# ML estimates

ML-r2SCAN gives Sr₈P₅Cl in No. 82 a F_vib(100 K) of 21.1 meV per atom.
ML-r2SCAN gives Sr₃ZnTiWO₉ in No. 186 a F_vib(100 K) of 56.4 meV per atom.
ML-r2SCAN predicts that AlS2 in Pa-3 has a F_vib(100 K) of 48.6 meV per atom.
ML-r²SCAN+rVV10 gives Ca₉EuGe₂Cl₂₄ in No. 149 a F_vib(100 K) of 23.0 meV per atom.